## Ba₂CaBi₂ (space group Cmc2₁), Zr on the Bi site
ML-hybrid DFT (HSE06) results
remark: further charges may be stable
transition level above valence band (+1/0): 0.40 eV

## FeSeS (space group P2₁/c), S interstitial
ML-r2SCAN with HSE06 band edges results
remark: further charges may be stable
transition level above valence band (+1/0): 0.74 eV